# Learned estimates of DFT results (not calculations)

Crystal	Symmetry	Case	Theory	Remark	Result
corundum-type Mg4Nb2O9	-	Dy-for-Mg substitution, growth conditions giving the lowest defect formation energy	ML-r2SCAN with HSE06 band edges	further charges may be stable	formation energy (EF = Eg/2) -0.13 eV
single-layer BiOBr supported on graphite	-	-	ML-r2SCAN+rVV10 with HSE06 band edges	this method failed a lab check	barrier height ΦBn -0.17 eV
tetragonal TiSi2SnRu2O12	P42nm	-	ML-DFT-r2SCAN	-	ΔHf -2.17 eV/atom
Cu3Au(111) on Al2O3(11−20) (corundum structure)	-	-	ML-r2SCAN+rVV10	this method failed a lab check	interfacial work of separation 1.03 J/m2